Machine-learning estimates, not calculations

compound	space group	case	functional	result
wurtzite GaN	-	W–Cl complex (W(Ga)–Cl(N))	estimated HSE	binding energy of the complex (energy cost of separating the pair) for neutral defects 0.94 eV
monoclinic hafnium zirconium oxide HfZrO4	Pc, No. 7	Ti–Ta complex (Ti(Zr)–Ta(Hf)), an ordered alloy	ML-estimated HSE	binding energy of the complex (energy cost of separating the pair) for (Ta(Hf)-Ti(Zr))[−] from Ta(Hf)[0] + Ti(Zr)[−] 0.17 eV
monoclinic ZrO2	P21/c	B on Zr's site next to interstitial Cl	ML-estimated HSE	binding energy of the complex (energy cost of separating the pair) for (B(Zr)-Cl(i))[3+] from B(Zr)[+] + Cl(i)[2+] 1.82 eV
4H-SiC	-	K–Be complex (K(i)–Be(C))	ML-predicted HSE	binding energy of the complex (energy cost of separating the pair) for (Be(C)-K(i))[+] from Be(C)[0] + K(i)[+] 0.88 eV
m-HfO2	-	Ti–Fe complex (Ti(Hf)–Fe(Hf))	surrogate HSE	binding energy of the complex (energy cost of separating the pair) for (Fe(Hf)-Ti(Hf))[+] from Fe(Hf)[+] + Ti(Hf)[0] 0.06 eV